Calculated results with some random noise added

C, Na in interstitial configuration [+1], diamond-cubic by approximate HSE06 => kinetic barrier to long-range diffusion (in all three dimensions) 2 eV